Estimated by a model fitted to DFT

With ML-estimated HSE06, we obtain for the W_Ga-V_O pair in beta-Ga2O3 a binding energy (positive if they attract) (between neutral defects) of 0.46 eV.
Calculations on the 1NN complex of F occupying one O site with a single Cu interstitial in monoclinic ZrO2 (P21/c) with ML-estimated HSE06 yield a binding energy (attraction positive) for F_O(0) + Cu_i(-1) + e⁻ → F_O–Cu_i(-2) of 0.5 eV.
Calculations on scandium on the aluminum site paired with a manganese atom at an interstitial site in θ-Al2O3 with ML-predicted HSE06 (remark: shallow levels aren't counted) yield a +3/+2 thermodynamic level (from VBM) of 1.1 eV.
Calculations on a N atom at an interstitial site beside Zr substituting for Zn in crystalline InGaZnO4, with Ga and Zn ordered in rows with ML-predicted HSE06 yield a binding energy when E_F lies at mid-gap of 0.5 eV.
Calculations on the interstitial Ta atom, q = +4 in In2O3 (bixbyite) with estimated HSE06 yield a migration barrier of 1.75 eV.
Calculations on Ge on Si's site next to Sn on Si's site in beta-Si3N4 (P63/m) with estimated HSE06 yield a binding energy of the pair in charge state 0 of -0.09 eV.
Calculations on diffusing Ni interstitials [+1] in silicon with estimated HSE06 yield a hopping barrier for long-range diffusion of 0.27 eV.
With ML-r2SCAN, we obtain for N migration by the vacancy mechanism in SiC (P63mc) (4H, on C's site, paired with a vacancy of C, charge -3) a migration enthalpy of 4.06 eV.
Calculations on the +3 state of interstitially diffusing In in monoclinic HfO2 with surrogate HSE06 yield a migration energy of 2.39 eV.
With ML-predicted HSE06, we obtain for the nearest-neighbour pair of the Cd_Si substitutional defect and Cd occupying one Si site in alpha-quartz SiO2 (P3221) an energy gain upon Cd_Si(-1) + Cd_Si(-1) → Cd_Si–Cd_Si(-2) of 0.37 eV.
With estimated HSE06, we obtain for the W_Hf substitutional defect immediately neighbouring Te substituting for O in HfZrO4 (Pc) (an ordered alloy) a charge-neutral pair binding energy of 0.84 eV.
With ML-estimated HSE06, we obtain for the first-neighbour pair formed by an empty N lattice site and the Te-on-N substitution in wurtzite AlN (P63mc) a binding energy (positive if they attract) (Te_N(+1) + v_N(+2) → Te_N–v_N(+3)) of -0.07 eV.
Calculations on substitutional P on the O site and F occupying one O site on neighbouring sites in B4 ZnO with ML-HSE06 yield a charge-conserving binding energy for F_O(+1) + P_O(0) → F_O–P_O(+1) of 0.17 eV.
Calculations on substitutional Ga on the O site adjacent to Ba on the Ge sublattice in rutile GeO2 with estimated HSE06 yield a binding energy (Fermi level at mid-gap) of 3.93 eV.
Calculations on a complex of Cl substituting for N and Ti substituting for Si in orthorhombic Si2N2O with ML-estimated HSE06 yield an association energy for Cl_N(-2) + Ti_Si(-2) → Cl_N–Ti_Si(-4) of -0.58 eV.
Calculations on the Na interstitial as a nearest neighbour of one Ti atom in place of a host Ga atom in wurtzite GaN with ML-predicted HSE06 yield a binding energy (attraction positive) for Ti_Ga(0) + Na_i(+1) → Ti_Ga–Na_i(+1) of 0.17 eV.
Calculations on Te on the Pt site paired with a Pt vacancy in fcc Pt with ML-estimated r2SCAN yield an activation energy for migration of 1.34 eV.
With surrogate r2SCAN, we obtain for S(i)(0) in CaF2 (Fm-3m) (fluorite-type) a migration barrier of 0.67 eV.
With ML-predicted HSE06, we obtain for a complex of Y substituting for Ga and the C interstitial at nearest-neighbour separation in zinc-blende GaAs a complex binding energy with E_F at the valence band's top of 0.4 eV.
Calculations on the Te_Ge-Mn_i complex in germanium with ML-predicted HSE06 yield a neutral-state association energy of 0.48 eV.
With surrogate HSE06, we obtain for substitutional Zr on the La site and an interstitial Li atom side by side in hexagonal La2O3 (P-3m1) a binding energy (positive if they attract) (between neutral defects) of 0.75 eV.